According to ML-r2SCAN meta-GGA, In at infinite dilution in Mn (manganese metal) (I4̄3m, No. 217) has a solution enthalpy referenced to the pure solute element of -0.2 eV.
At the ML-r2SCAN meta-GGA level, Cu at infinite dilution in β-calcium shows a solution enthalpy referenced to the pure solute element of 0.7 eV.